Estimates, from a fitted model

# ML-estimated heat of formation [eV/atom]; ML-estimated temperature of fusion [K]; ML-estimated bulk modulus B [GPa]
GdCu3 = -0.17, 1200, 83
Fm-3m V0.198Fe0.792O = -1.71, 1700, 161
Na7TmCdCl12 = -2.09, 820, 22.8
Rh5P4 = -0.75, 1600, 196
Zr1.84Ti0.16Co = -0.30, 1300, 107
Ag2TeI6 = -0.20, 640, 16.6
HoSeBrO4 = -1.96, 1100, 51
ScSb3 = -0.53, 1100, 59
CoPtF5 = -1.73, 900, 39.2
Hg5MoO8 = -0.92, 920, 75
P-4 Cs5P5S12 = -0.88, 730, 11.3
CdSeO4 (cadmium selenate) = -1.09, 1000, 63
LaAl0.14Ni4.86 = -0.27, 1600, 137
Cmcm CaNiO2 = -2.24, 2000, 118
S5Sn2 = -0.45, 930, 27.5
P63/mmc MgCr2 = 0.12, 1400, 106
YK3La4Bi2S12 = -1.77, 1500, 43.4
Ba5W2O9 = -2.80, 1900, 99
CaHg3HBr4 = -0.93, 550, 20.5
ZrTi2 = -0.04, 1700, 98
ZrPd3S2Cl6 = -1.05, 750, 23.3
KTbF4 = -4.01, 1300, 62
Cs10Na3Sc3Te2Br30 = -1.75, 890, 14.0
AuCr = -0.06, 1700, 139
TlIO2F2 = -1.11, 540, 23.3
K3ScN2 = -0.56, 1100, 40.4
Cs2KErI6 = -1.73, 970, 11.6
Ga50C2 = -0.02, 440, 63
GeKNbO5 = -2.45, 1500, 75
CsK2SiF7 = -3.35, 900, 27.9
LiLaSO = -2.75, 1800, 73
Tm3Ir = -0.65, 1700, 74